# Neural-network predictions for materials that may not exist (not simulated directly)

ML-vdW-DF3-opt2 run on Y3N in Immm, (001) surface finished: work function = 3.16 eV
ML-r2SCAN run on Cr3Ga2Ge2 in Immm, (010) surface finished: work function = 4.54 eV
ML-r2SCAN run on orthorhombic Al2CuNi(0 1 0) surface in #67 finished: work function = 4.73 eV
ML-r2SCAN run on triclinic Ir2Ni6La3Ca13(0 1 1) surface in #2 finished: work function = 2.63 eV
ML-r2SCAN+rVV10 run on tetragonal Sc19Si3Ge6C(2 1 0) surface in #86 finished: work function = 3.52 eV
ML-PBEsol run on hexagonal MnTi3N2(10-10) surface in #194 finished: work function = 3.70 eV
ML-r2SCAN run on Ta2V2AuC3 in P63/mmc, (20-23) surface finished: work function = 4.06 eV
ML-r2SCAN run on Sc2GeO in C2/c, (010) surface finished: work function = 3.46 eV
ML-r2SCAN run on Mo2Si in Fddd, (101) surface finished: work function = 4.33 eV
ML-r2SCAN run on monoclinic Zn3Al3Y3La8(1 0 -1) surface in #4 finished: work function = 2.90 eV
ML-r2SCAN run on MnNi2 in Cmcm, (010) surface finished: work function = 4.46 eV
ML-r2SCAN run on Sm2RhGe2 in C2/m, (001) surface finished: work function = 3.16 eV
ML-r2SCAN run on hexagonal scandium trialuminide (ScAl3) in #194, (20-21) surface finished: work function = 4.12 eV
ML-r2SCAN run on rhombohedral PtMgBa2(01-12) surface in #160 finished: work function = 2.34 eV
ML-r2SCAN run on Hf3Zr2Ti4N9 in P63/mmc, (10-10) surface finished: work function = 3.20 eV
ML-r2SCAN run on CsCl-type CuGd(1 0 0) surface finished: work function = 3.84 eV
ML-r2SCAN run on orthorhombic Hf3TeC(1 5 0) surface in #63 finished: work function = 3.51 eV
ML-LDA run on tetragonal In3AuBa(1 0 0) surface in #107 finished: work function = 3.84 eV
ML-r2SCAN run on hexagonal MnBa3Ge3(10-10) surface in #176 finished: work function = 2.12 eV
ML-PBEsol run on tetragonal Pt7Ir2In4Er(1 1 0) surface in #115 finished: work function = 4.55 eV
ML-r2SCAN run on orthorhombic PtCeSi2(0 2 1) surface in #63 finished: work function = 3.10 eV
ML-r2SCAN run on tetragonal Al2Ga9Mo(1 1 1) surface in #123 finished: work function = 4.21 eV
ML-r2SCAN run on ScHfAl2 in P4/mmm, (100) surface finished: work function = 3.93 eV
ML-r2SCAN run on monoclinic NbZr2C2(0 1 0) surface in #12 finished: work function = 3.55 eV